Predictions of a model fitted to DFT.

With ML-r²SCAN, we obtain for Zr3In deposited on Al2O3 (remark: a learned potential made the glass) a work of adhesion W_ad for rigid separation of 2.08 J/m2.